Approximate values from a learned model for known or invented materials

compound & space group & system & theory & remark & result \\
\hline
amorphous As51Sc37Al12 oxide & - & - & an ML model of a learned potential & - & mass density 3.69 g/cc \\
C12H8ClN3OSe & P-1, #2 & - & ML-r²SCAN+rVV10 & - & effective mass of a hole (m*_h) 6.6 m0 \\
Cd2GaF7 & P2_1/c, #14 & - & ML-r²SCAN & - & formation energy -2.65 eV/atom \\
Zn3FeLaO6 & R3m, #160 & - & ML-r²SCAN+U and HSE06 & - & static ε_r 14.8 \\
BaB2Se6 (001)/YFeO3 (100) stack & - & - & ML-r²SCAN+rVV10 with HSE06 band edges & - & valence band offset E_v(BaB2Se6) − E_v(YFeO3) 1.19 eV \\
SiS2 (100) surface & I2_13, #199 & - & ML-r²SCAN+rVV10 & - & surface formation energy 0.32 J/m² \\
Cu7Bi2O10 & P2/c, #13 & - & ML-r²SCAN+U & - & B_0 84 GPa \\
Cs2MnCl4 (001) surface & I4/mmm, #139 & from the bulk band edges & ML-r²SCAN+U+rVV10 & - & VBM depth below vacuum 5.39 eV \\
NaInF3 & C2/m, #12 & - & ML-r²SCAN & - & electron band mass 0.77 m0 \\
Sr2MgSb2 & Cmc2_1, #36 & - & ML-HSEsol & - & static ε_r 14.4 \\
Al–Si–Sc–O glass (15.5 at.% Al, 11.3 at.% Si, 10.9 at.% Sc and 62.3 at.% O) & - & - & ML-HSE & a learned potential made the glass & estimated E_g including tail states 5.51 eV \\
AlSb/InAlAs (87.5% In) heterostructure (substrate: InP(001)) & - & - & ML-HSE06+SOC & this method failed a lab check & conduction band offset E_c(In0.875Al0.125As) − E_c(AlSb) -0.88 eV \\
KBaGd2ONI4 & C2/m, #12 & - & ML-r²SCAN & - & shear elastic modulus 12.1 GPa \\
Cs2MoO4 & C2/m & - & ML-r²SCAN+U & without LO-TO splitting & highest-frequency Γ mode without LO–TO splitting 902 cm^-1 \\
AlW2MoO8 & P2/c, #13 & - & ML-r²SCAN and HSE06 & - & high-frequency dielectric constant ε_∞ 5.82 \\
PdTeICl (011) surface & P2_1/c, #14 & from the bulk band edges & ML-r²SCAN+rVV10 & - & VBM depth below vacuum 6.10 eV \\
Ba2Sr2Mn3Tl5O20 & P-1, #2 & - & ML-r²SCAN & - & B_0 77 GPa \\
CaMn3O6 & P2_1/c, #14 & Ca interstitial migration, ion charge: 3, path: the easiest & ML-HSE06 on a learned potential's paths & - & E_mig 0.97 eV \\
Na2TcPb & F-43m, #216 & - & ML-HSE & - & estimated band gap E_g 0.00 eV \\
LiHgTeCl (001) surface & Pmma, #51 & - & ML-r²SCAN & - & VBM depth below vacuum 5.99 eV \\
GeCo5As3 (100) surface & Pnma, #62 & - & an ML model of the study of adsorption in HSE06+D4 (starting from r²SCAN's structures) & - & adsorption energy ΔE_H calculated with HSE06+D4 -0.63 eV \\
Mg2TiVN4 (10-1) surface & P2_1/m, #11 & - & ML-r²SCAN & - & WF 3.15 eV \\
GeSiTeS glass (atomic ratio Ge:Si:Te:S = 42:11:6:41) & - & - & ML-r²SCAN+rVV10 & a learned potential made the glass & Young's modulus 32.7 GPa \\
SrPd2P2 (116) surface & I4/mmm, #139 & - & ML-r²SCAN & - & WF 3.44 eV \\